Machine-learning estimates, not calculations

* Cmce Bi2TeO6(010) on R-3m NaErS2(10-14): surrogate r2SCAN+rVV10 work of separation 1.24 J/m^2
* Fm-3m Ni(111) on P-6m2 WC(10-11): surrogate r2SCAN+rVV10 work of separation 4.48 J/m^2